Machine-learning estimates, not calculations

According to surrogate r²SCAN+rVV10, the Pa(101)/β-MoTe2(001) interface has a work of separation of 1.99 J/m².

At the surrogate r²SCAN+rVV10 level, the NiSb(10-10)/TiTc(110) interface shows a work of separation of 2.64 J/m².

At the surrogate r²SCAN+rVV10 level, the Ti(10-11)/InS(101) interface (remark: this method failed a lab check: work of separation) shows a work of separation of 3.53 J/m².

At the surrogate r²SCAN+rVV10 level, the Ti3Se4(10-10)/ZnSe(110) interface (remark: this method failed a lab check: work of separation) shows a work of separation of 0.81 J/m².

According to surrogate r²SCAN+rVV10, the SiTe2(01-11)/BaSnF6(10-10) interface (remark: this method failed a lab check: work of separation) has a work of separation of 0.21 J/m².

At the surrogate r²SCAN+rVV10 level, the ScNbO4(110)/Sc4C3(110) interface shows a work of separation of 2.45 J/m².

According to surrogate r²SCAN+rVV10, the Ru5Si3(010)/fcc Co(111) interface has a work of separation of 3.98 J/m².

At the surrogate r²SCAN+rVV10 level, the MgGeN2(010)/Cu2ZnSnS4(001) interface shows a work of separation of 1.36 J/m².

At the surrogate r²SCAN+rVV10 level, P63/mcm Nb5N6(10-10) on Im-3m Nb(100) shows a work of separation of 3.98 J/m².

According to surrogate r²SCAN+rVV10, the TaO2(110)/MgI2(0001) interface (remark: this method failed a lab check: work of separation) has a work of separation of 0.32 J/m².

At the surrogate r²SCAN+rVV10 level, the cubic TaN(100)/Ti(10-10) interface shows a work of separation of 3.89 J/m².

At the surrogate r²SCAN+rVV10 level, the hexagonal MoTe2(0001)/trigonal La2O3(0001) interface shows a work of separation of 0.32 J/m².